A fitted model's guesses for known or invented materials

We ran ML-r2SCAN meta-GGA on cubic intermetallic Al₂IrRh (Fm-3m) and found that its shear modulus is 110 GPa.
We ran ML-r2SCAN meta-GGA on Ga at infinite dilution in hexagonal titanium (Ti) (P6₃/mmc) and found that its heat of solution from its element is -1.15 eV.
When K6ScU4AlO18 (P-3m1) is calculated with ML-r2SCAN meta-GGA, the shear modulus is 62 GPa.
When cubic thallium silver tantalum oxide Tl₃AgTa₄O₁₂ (Im-3) is calculated with ML-HSE06 hybrid DFT (remark: without LO-TO splitting), the top optical phonon is 869 cm⁻¹.
When monoclinic CrPSe₄ (C2/m) is calculated with ML-HSE06 hybrid DFT, the electronic permittivity is 8.0.
When glassy Se-Te-As (32 at.% Te and 13 at.% As, balance Se) is calculated with ML-HSE06 hybrid DFT (remark: a learned potential made the glass), the predicted gap without tail states is 1.62 eV.
When hexagonal PbI₂(0001) [4H polytype] on orthorhombic Rh₂S₃(001), lattice match 2 is calculated with ML-r2SCAN+rVV10 (remark: this method failed a lab check), the work of separation is 0.31 J/m².
We ran ML-r2SCAN meta-GGA on crystalline AgCu/a-SiO₂ (remark: a learned potential made the glass) and found that its unrelaxed work of separation is 0.17 J/m².
We ran ML-r2SCAN meta-GGA on a (1 1 3)-oriented tetragonal yttrium indium germanide Y₆InGe surface (P4/mmm) and found that its work function is 3.22 eV.
We ran ML-DFT (PBEsol) on a (0 0 1)-oriented tetragonal niobium technetium silicide NbTc₂Si surface (P4/mmm) and found that its work function is 4.74 eV.
We ran ML-r2SCAN+rVV10 on monoclinic potassium phosphide K₇P₃ (P2₁/m) and found that its predicted band gap is 0.11 eV.
When Zr₂Ni in contact with InAlP₂(110) is calculated with ML-r2SCAN meta-GGA, the interface energy is -0.74 J/m².
We ran ML-r2SCAN meta-GGA on In at infinite dilution in cubic niobium (Nb) (Im-3m) and found that its heat of solution from its element is -0.33 eV.
When rhombohedral thallium lanthanum telluride TlLaTe₂ (R-3m) is calculated with ML-r2SCAN meta-GGA, the electronic permittivity by r2SCAN is 8.5.
When amorphous Al22Si32Te28Se18 is calculated with ML-r2SCAN with HSE06's shift (remark: a learned potential made the glass; this method failed a lab check), the predicted Tauc gap is 1.55 eV.
When amorphous Ga32La28Se40 is calculated with ML-r2SCAN+rVV10 (remark: a learned potential made the glass), the Young's modulus is 50.2 GPa.
When orthorhombic ordered Si₀.₇₅Ge₀.₂₅C₃ (Pnnm) is calculated with ML-r2SCAN meta-GGA, the shear modulus is 76 GPa.
We ran ML-r2SCAN+rVV10 on Ag(001) on Mo-ended Mo3Si(110) (A15 structure) (remark: this method failed a lab check) and found that its work of separation is 2.76 J/m².
When rhombohedral nickel oxide Ni₉O₁₄ (R3) is calculated with ML-r2SCAN+U, the bulk modulus is 174 GPa.
We ran ML-r2SCAN+rVV10 on tetragonal Nb₃Si₂(110) on trigonal SrMg₂Bi₂(10-11) (remark: this method failed a lab check) and found that its work of separation is 1.62 J/m².
When Zn(0001) in contact with PbWO₄(101) is calculated with ML-r2SCAN+rVV10 with HSE06 band edges, the electron barrier is 1.79 eV.
When a Hg-for-Hf substitution (Hg(Hf)) in cubic hafnium disulfide (HfS₂) (Fd-3m) (in the growth limit that most favours this defect) is calculated with ML-r2SCAN with HSE06 band edges (remark: further charges may be stable), the formation energy with Fermi level in mid gap is 1.95 eV.
We ran ML-r2SCAN meta-GGA on rhombohedral BeB₁₂C₂ (R-3m) and found that its shear modulus is 191 GPa.
When Ti₂AlC in contact with InAs(001) is calculated with ML-r2SCAN meta-GGA, the interface energy is -0.28 J/m².
When cubic intermetallic NbMoZn₄ (F-43m) is calculated with ML-r2SCAN meta-GGA, the energy of formation is -0.11 eV per atom.
We ran ML-r2SCAN meta-GGA on a (11-20)-oriented trigonal ordered Sc₀.₂Al₀.₈MgN₂ surface (P3m1) and found that its surface energy is 1.72 J/m².
When orthorhombic rubidium cadmium gold sulfide RbCdAuS₂ (Pcca) (T/K = 300) is calculated with ML-r2SCAN+rVV10, the isotopically pure lattice thermal conductivity is 0.69 W/(m K).
We ran ML-r2SCAN+rVV10 on AgMg(110) on SiO2(0001) (quartz structure) (remark: this method failed a lab check) and found that its work of separation is 0.22 J/m².
When glassy yttrium aluminum silicon oxide (Y₀.₅₁Al₀.₄Si₀.₀₉O₁.₅₄₅) is calculated with an ML model of a learned potential, the density is 4.14 g/cm³.
We ran ML-r2SCAN meta-GGA on monoclinic thulium tantalate (TmTaO₄) (C2/c) and found that its mean electron mass is 1.71 electron masses.
We ran ML-HSE06 hybrid DFT on a (1 1 0)-oriented orthorhombic copper cadmium osmium oxide CuCdOsO₄ surface (Imma) (from the bulk band edges) and found that its ionization potential is 5.27 eV.
When amorphous SiO2/HfO2 with an oxide layer of 75% Ta and 25% Tc is calculated with ML-r2SCAN meta-GGA (remark: a learned potential made the glass; this method failed a lab check; the HfO2 is largely crystalline), the threshold shift is -0.316 V.